Estimated by a model fitted to DFT

Formula & Space group & Case & Theory & Remark & Result \\
\hline
monoclinic ZrO2 & P21/c & Be substituting for Zr adjacent to interstitial Mn & ML-predicted HSE06 & shallow levels aren't counted & ε(+3/+2) referenced to the valence band edge 0.67 eV \\
m-HfO2 & - & 1NN complex of substitutional As on the O site with the Mg_Hf substitutional defect & estimated HSE06 & - & binding energy (positive if they attract) (Fermi level at the conduction band's bottom) -0.19 eV \\
cubic diamond (C) & - & C self-interstitial adjacent to the vanadium interstitial & estimated HSE06 & - & binding energy of the complex for C(i)⁰ + vanadium(i)²⁺ → (C(i)–vanadium(i))²⁺ (positive if bound) 3.29 eV \\
zinc-blende GaP & F-43m & molybdenum in place of one gallium atom next to a potassium atom at an interstitial site & surrogate HSE06 & shallow levels aren't counted & ε(+1/0) above the valence band maximum 1.3 eV \\
zinc-blende InP & - & complex of Li substituting for In and P replacing an In atom & surrogate HSE06 & - & pair binding energy for a Fermi level at mid-gap 1.25 eV \\
rock-salt MgO & - & Sr occupying one Mg site in the first coordination shell of N on the O sublattice & estimated HSE06 & - & binding energy (positive if they attract) (Fermi level at mid-gap) -0.07 eV \\
SiC & F-43m & vacancy-mediated O_Si (V_Si partner) [-2], 3C & ML-estimated HSE06 & - & migration energy 4.98 eV \\
germanium & - & Ni_i defect as a nearest neighbour of B on the Ge sublattice & ML-estimated HSE06 & - & charge-conserving binding energy for B_Ge(-1) + Ni_i(0) + h⁺ → B_Ge–Ni_i(0) 0.3 eV \\
hafnon, HfSiO4 & - & Ge_Si-Si_O complex & estimated HSE06 & - & binding energy (positive if they attract) (Ge_Si(0) + Si_O(+6) → Ge_Si–Si_O(+6)) 1.15 eV \\
BN & F-43m & 1NN complex of a single Mg atom replacing B with the V_N defect & ML-estimated HSE06 & - & binding energy (positive if they attract) (Mg_B(0) + v_N(+2) → Mg_B–v_N(+2)) 4.29 eV \\
α-quartz GeO2 & P3121 & interstitial C beside a vacant Ge site & estimated HSE06 & - & binding energy when E_F lies at the host's own trapped hole's level 3.71 eV \\
θ-Al2O3 & - & nearest-neighbor pair of a N_i interstitial and an extra, interstitial hydrogen atom & estimated HSE06 & - & fixed-charge binding energy (q = +2) -0.3 eV \\
α-quartz SiO2 & P3221 & Sn on the Si sublattice immediately neighbouring the Sn_Si substitutional defect & ML-HSE06 & - & energy gain upon Sn_Si(0) + Sn_Si(0) + h⁺ → Sn_Si–Sn_Si(+1) -0.09 eV \\
zinc-blende AlAs & F-43m & Te on As's site next to W on Al's site & surrogate HSE06 & shallow levels aren't counted & +2/+1 level, VBM-referenced 0.97 eV \\
HfZrO4 & Pc & complex of an interstitial C atom and the W-on-Zr substitution at nearest-neighbour separation, an ordered alloy & surrogate HSE06 & - & energy gain upon W_Zr(-2) + C_i(-2) → W_Zr–C_i(-4) 0.74 eV \\
LaAlO3 & R-3c & migration of interstitial gallium, rhombohedral, charge +3 & estimated r2SCAN & - & migration barrier 0.89 eV \\
sinoite (Si2N2O) & - & Te_O-Li_i pair & estimated HSE06 & - & defect-pair binding energy for Te_O(0) + Li_i(+1) → Te_O–Li_i(+1) 0.45 eV \\
2H-WS2 & P63/mmc & nearest-neighbour pair of the W_i defect and one Mg atom in place of a host W atom & surrogate HSE06 & shallow levels aren't counted & transition level for 0/-1 relative to the VBM 0.53 eV \\
A-type La2O3 & - & complex of copper substituting for lanthanum and fluorine replacing an oxygen atom & estimated HSE06 & - & binding energy (positive if they attract) (Cu_La(-2) + F_O(-1) → Cu_La–F_O(-3)) 0.83 eV \\
InGaZnO4 & P2/m & substitutional Li on the Zn sublattice paired with Si at an O site, an ordered alloy & ML-HSE06 & - & binding energy (positive if they attract) (Li_Zn(-1) + Si_O(+6) → Li_Zn–Si_O(+5)) 3.74 eV \\
Y2O3 & Ia-3 & migration of interstitial B, bixbyite, charge +3 & ML-r2SCAN & - & long-range migration barrier 2.04 eV \\
wurtzite BeO & - & vacancy-mediated Ga_Be (V_Be partner) [-1] & ML-predicted r2SCAN & - & migration barrier 2.02 eV \\
SiGe, ordered as zinc blende (the real alloy is random) & - & empty Si lattice site in the first coordination shell of Au substituting for Si & estimated HSE06 & - & binding energy (Fermi level at mid-gap) 0.65 eV \\
alpha-SnO & - & W on Sn's site next to interstitial K & ML-predicted HSE06 & - & neutral complex dissociation energy 0.14 eV \\
rutile SnO2 & - & Ti_Sn-F_i complex & ML-predicted HSE06 & - & association energy for Ti_Sn(+1) + F_i(0) → Ti_Sn–F_i(+1) 0.78 eV \\
rutile TiO2 & - & Nb on the Ti site paired with a Na interstitial & ML-HSE06 & - & charge-neutral pair binding energy -0.03 eV \\
2H-WSe2 & - & nearest-neighbor pair of Ti at a W site and Nb in place of one W atom & surrogate HSE06 & shallow levels aren't counted & ε(-2/-3) − E_V 1.17 eV \\
wurtzite AlN & P63mc & B_Al-Re_Al complex & ML-predicted HSE06 & shallow levels aren't counted & ε(+3/+2) above the valence band maximum 0.62 eV \\
wurtzite GaN & - & Cl interstitial paired with one Be atom in an interstitial position at nearest-neighbour distance & ML-predicted HSE06 & shallow levels aren't counted & position of the +2/+1 level above the VBM 1.53 eV \\
β-Ga2O3 & - & interstitial Mn atom adjacent to Ti substituting for Ga & estimated HSE06 & - & binding energy of the complex formed via Ti_Ga(+1) + Mn_i(+2) → Ti_Ga–Mn_i(+3) -0.86 eV \\
diamond cubic Si & Fd-3m & nearest-neighbour pair of N at an interstitial site and one Cu atom in an interstitial position & ML-estimated HSE06 & - & charge-conserving binding energy for Cu_i(+1) + N_i(-1) → Cu_i–N_i(0) 1.48 eV \\
bixbyite In2O3 & Ia-3 & Ca on In's site next to a vacancy of In & ML-predicted HSE06 & shallow levels aren't counted & ε(+1/0) − E_V 0.98 eV \\